Q: What does ML-HSE06 with spin–orbit coupling give for the InSb$_{0.3125}$P$_{0.6875}$/GaSb heterojunction (substrate: AlAs$_{0.0625}$Sb$_{0.9375}$(001)) (remark: this method failed a lab check)?
A: The hole barrier from the first layer into the second is -0.4 eV.